Machine-learning estimates for real and hypothetical materials.

crystal; space group; functional; remark; result
Au3 Ni4 Pd1 Pt2 Rh2; #83; ML-r²SCAN; -; incompressibility 200 GPa
NdN (100) [Fm-3m]/Cu (110) [Fm-3m] junction, fit 3; -; ML-r2SCAN+rVV10; this method failed a lab check; work of separation 1.88 J m-2